These calculated values have been blurred a little, so none is exact

We ran approximate HSE06 on Ta on Hf's site in HfO2 (Pca21) (remark: some electrons of Ta_Hf(-4) may be the host's own; some electrons of Ta_Hf(-5) may be the host's own; Ta_Hf(-5) may not be converged) and found that its (-4/-5) transition level above the valence band is 5.5 eV.